README: all listed values are machine-learned estimates of what the stated method would give and should not be cited as calculations or measurements. Some random noise has been added.

In the case of the W_i defect where amorphous Sc$_{0.6}$La$_{0.4}$O$_{1.5}$ meets Si(100) (remark: an idealized interface; a learned potential made the glass), the segregation energy (negative when the best interface site is more stable than a site inside the semiconductor) from surrogate r2SCAN meta-GGA is -1.4 eV.
Surrogate r2SCAN+rVV10 work of separation for TaN-terminated Ta$_{2}$N($\bar{1}$2$\bar{1}$1) covered first with 5.9e14 atoms/cm² of H and then with TiN(001) (remark: this method has passed no lab check, and failed one on pairs that react): 2.2 J/m^2.
System: a layer of Tl(0001) on a substrate of polar orthorhombic hafnia-type HfO$_{2}$(210) with C at a coverage of 1.33 ML sandwiched between them (remark: this method failed a lab check: a work of adhesion's change between two substrates); functional: surrogate r2SCAN+rVV10; relaxed work of separation (cost per unit area of detaching the film, with the impurity on the more favourable face): about 0.8 J/m^2.
As for interstitial Cu at an interface site in the YRh$_{5}$ (relaxed from COD 1523668)/Si(110) stack (remark: an idealized interface), the energy of segregation (dopant at the optimal interface site minus dopant in the semiconductor) with surrogate r2SCAN meta-GGA comes out at -0.58 eV.
Within surrogate HSE06 hybrid DFT, the E_b (positive means attraction) for neutral pair from neutral constituents for the Cr_i–Na_i center in tetragonal STO comes to about 0.7 eV.
Our surrogate r2SCAN meta-GGA estimate of the interface segregation energy (referenced to the dopant inside the semiconductor, negative if the best interface site attracts it) for the Sn/Si(100) interface with an interstitial B atom (remark: an idealized interface) is -2.3 eV.
